Within ML-r2SCAN, a-Si<sub>0.59</sub>Sr<sub>0.41</sub>O<sub>1.59</sub> (remark: a learned potential made the glass) is found to have an ε(0) of 8.2.

Within ML-r2SCAN, amorphous W68Al18Sn9As5 oxide (remark: a learned potential made the glass) is found to have an ε(0) of 8.8.

Within ML-r2SCAN, a-MgYO<sub>x</sub>N<sub>y</sub> (Mg:Y = 85:15, O:N = 89:11) (remark: a learned potential made the glass) is found to have an ε(0) of 12.1.

Within ML-r2SCAN, amorphous Y72Ca28 oxide (remark: a learned potential made the glass) is found to have an ε(0) of 16.7.

a-Sb<sub>0.3</sub>Se<sub>0.58</sub>S<sub>0.12</sub> was studied in ML-r2SCAN (remark: a learned potential made the glass), where its ε(0) equals 23.0.

a-Ca<sub>0.71</sub>Si<sub>0.29</sub>O<sub>1.29</sub> was studied in ML-r2SCAN (remark: a learned potential made the glass), where its ε(0) equals 11.1.

Within ML-r2SCAN, amorphous Si52As15Se33 (remark: a learned potential made the glass) is found to have an ε(0) of 9.6.

a-SiLaAlO<sub>x</sub>N<sub>y</sub> (Si:La:Al = 76:15:9, O:N = 44:56) was studied in ML-r2SCAN (remark: a learned potential made the glass), where its ε(0) equals 10.4.

Within ML-r2SCAN, amorphous Te71Y21Al8 oxide (remark: a learned potential made the glass) is found to have an ε(0) of 17.1.

a-In<sub>0.66</sub>Ga<sub>0.34</sub>O<sub>x</sub> was studied in ML-r2SCAN (remark: a learned potential made the glass), where its ε(0) equals 14.8.

a-Ta<sub>0.61</sub>Nb<sub>0.25</sub>Hf<sub>0.14</sub>O<sub>2.43</sub> was studied in ML-r2SCAN (remark: a learned potential made the glass), where its ε(0) equals 19.3.

a-HfSiAlO<sub>x</sub>N<sub>y</sub> (Hf:Si:Al = 55:32:13, O:N = 50:50) was studied in ML-r2SCAN (remark: a learned potential made the glass), where its ε(0) equals 16.2.

Within ML-r2SCAN, a-SiAlO<sub>x</sub>N<sub>y</sub> (Si:Al = 64:36, O:N = 35:65) (remark: a learned potential made the glass) is found to have an ε(0) of 8.4.

Within ML-r2SCAN, a-Ge<sub>0.26</sub>Sb<sub>0.09</sub>Te<sub>0.59</sub>Se<sub>0.06</sub> (remark: a learned potential made the glass) is found to have an ε(0) of 29.6.

a-LaYO<sub>x</sub>N<sub>y</sub> (La:Y = 60:40, O:N = 73:27) was studied in ML-r2SCAN (remark: a learned potential made the glass), where its ε(0) equals 25.1.

a-As<sub>0.16</sub>Sb<sub>0.39</sub>Se<sub>0.45</sub> was studied in ML-r2SCAN (remark: a learned potential made the glass), where its ε(0) equals 26.9.

Within ML-r2SCAN, a-Hf<sub>0.64</sub>Al<sub>0.33</sub>Sc<sub>0.03</sub>O<sub>1.82</sub> (remark: a learned potential made the glass) is found to have an ε(0) of 16.0.

Within ML-r2SCAN, Zr60C11N20H9 glass (at.%, ρ = 2.238 g/cm³) (remark: a learned potential made the glass) is found to have an ε(0) of 17.1.

Within ML-r2SCAN, a-Si<sub>0.57</sub>P<sub>0.22</sub>Na<sub>0.16</sub>Ba<sub>0.05</sub>O<sub>1.82</sub> (remark: a learned potential made the glass) is found to have an ε(0) of 5.08.

a-Sr<sub>0.38</sub>Zr<sub>0.34</sub>Ti<sub>0.28</sub>O<sub>1.62</sub> was studied in ML-r2SCAN (remark: a learned potential made the glass), where its ε(0) equals 17.8.

Within ML-r2SCAN, a-Si<sub>0.49</sub>Zn<sub>0.29</sub>In<sub>0.22</sub>O<sub>1.6</sub> (remark: a learned potential made the glass) is found to have an ε(0) of 8.4.

amorphous Al74Hf23Nb3 oxide was studied in ML-r2SCAN (remark: a learned potential made the glass), where its ε(0) equals 11.5.

Within ML-r2SCAN, a-Ge<sub>0.09</sub>Si<sub>0.49</sub>As<sub>0.32</sub>Te<sub>0.1</sub> (remark: a learned potential made the glass) is found to have an ε(0) of 15.1.

Within ML-r2SCAN, amorphous Sb11As11Se78 (remark: a learned potential made the glass) is found to have an ε(0) of 13.2.

a-Hf<sub>0.85</sub>Si<sub>0.09</sub>Ta<sub>0.06</sub>O<sub>2.03</sub> was studied in ML-r2SCAN (remark: a learned potential made the glass), where its ε(0) equals 17.4.

a-Si<sub>0.82</sub>Ga<sub>0.18</sub>O<sub>1.91</sub> was studied in ML-r2SCAN (remark: a learned potential made the glass), where its ε(0) equals 4.49.

a-HfTaO<sub>x</sub>N<sub>y</sub> (Hf:Ta = 93:7, O:N = 50:50) was studied in ML-r2SCAN (remark: a learned potential made the glass), where its ε(0) equals 25.4.

Within ML-r2SCAN, a-Zn<sub>0.32</sub>As<sub>0.39</sub>Te<sub>0.29</sub> (remark: a learned potential made the glass) is found to have an ε(0) of 17.5.

Within ML-r2SCAN, amorphous La84B8Ba8 oxynitride with 38% N (remark: a learned potential made the glass) is found to have an ε(0) of 26.7.

a-Ga<sub>0.38</sub>Si<sub>0.26</sub>In<sub>0.25</sub>Ge<sub>0.11</sub>O<sub>1.685</sub> was studied in ML-r2SCAN (remark: a learned potential made the glass), where its ε(0) equals 9.6.

Within ML-r2SCAN, a-Hf<sub>0.33</sub>Ge<sub>0.29</sub>Si<sub>0.38</sub> (remark: a learned potential made the glass) is found to have an ε(0) of 18.2.

a-Ta<sub>0.51</sub>Ba<sub>0.29</sub>Nb<sub>0.2</sub>O<sub>2.065</sub> was studied in ML-r2SCAN (remark: a learned potential made the glass), where its ε(0) equals 16.2.